Surrogate-model predictions

When B hopping between interstitial positions in orthorhombic HfO2 (Pca2_1) (polar orthorhombic, charge state -3) is calculated with ML-predicted hybrid DFT (HSE06), the migration barrier is 1.57 eV.
We ran surrogate DFT (r2SCAN) on Re migration by the interstitial mechanism in GaAs (F-43m) (zinc-blende, charge -1) and found that its migration barrier is 1.19 eV.
When W hopping between interstitial positions in trigonal GeO2 (P3_121) (α-quartz, charge state +1) is calculated with estimated DFT (r2SCAN), the migration barrier is 1.06 eV.
When Pd hopping between interstitial positions in hexagonal AlN (P6_3mc) (wurtzite, charge state +2) is calculated with ML-predicted DFT (r2SCAN), the migration barrier is 1.49 eV.
We ran estimated DFT (r2SCAN) on the Cl–vacancy pair moving on the O sublattice in tetragonal ZrSiO4 (I4_1/amd) (zircon-type, charge state +1) and found that its migration barrier is 4.2 eV.
We ran estimated DFT (r2SCAN) on Co hopping between interstitial positions in tetragonal TiO2 (I4_1/amd) (anatase, charge state +1) and found that its migration barrier is 0.85 eV.
We ran ML-estimated hybrid DFT (HSE06) on the Cu–vacancy pair moving on the Ga sublattice in cubic GaSb (F-43m) (zinc-blende, charge state +1) and found that its migration barrier is 1.4 eV.
We ran estimated hybrid DFT (HSE06) on Si hopping between interstitial positions in cubic Ge (Fd-3m) (diamond-cubic, charge state +1) and found that its migration barrier is 0.76 eV.
When W hopping between interstitial positions in tetragonal SnO2 (P4_2/mnm) (rutile, charge state +4) is calculated with ML-estimated DFT (r2SCAN), the migration barrier is 1.52 eV.
We ran ML-predicted DFT (r2SCAN) on Cr hopping between interstitial positions in tetragonal SnO (P4/nmm) (tetragonal, charge state +1) and found that its migration barrier is 0.72 eV.
We ran ML-estimated DFT (r2SCAN) on the Bi–vacancy pair moving on the C sublattice in cubic SiC (F-43m) (3C, charge state 0) and found that its migration barrier is 5.76 eV.
We ran estimated DFT (r2SCAN) on Mn migration by the interstitial mechanism in ZnTe (F-43m) (zinc-blende, charge 0) and found that its migration barrier is 0.54 eV.
We ran ML-DFT (r2SCAN) on Zr migration by the interstitial mechanism in La2O3 (P-3m1) (hexagonal, charge +4) and found that its migration barrier is 1.83 eV.
When S hopping between interstitial positions in rhombohedral Al2O3 (R-3c) (corundum, charge state 0) is calculated with ML-estimated hybrid DFT (HSE06), the migration barrier is 1.53 eV.
We ran ML-estimated hybrid DFT (HSE06) on Ag hopping between interstitial positions in cubic MgO (Fm-3m) (rock-salt, charge state 0) and found that its migration barrier is 0.3 eV.
When the C–vacancy pair moving on the Ga sublattice in monoclinic Ga2O3 (C2/m) (β-phase, charge state -2) is calculated with ML-DFT (r2SCAN), the migration barrier is 3.2 eV.